Ge₃SrZn (Cmcm, no. 63) by ML-r²SCAN => imaginary part of the dielectric constant due to interband transitions at 1 eV 17.2
Ag(111) contact to NaCl(100) by ML-r2SCAN+rVV10 with HSE06 band edges (remark: this method failed a lab check) => p-type barrier height 3.93 eV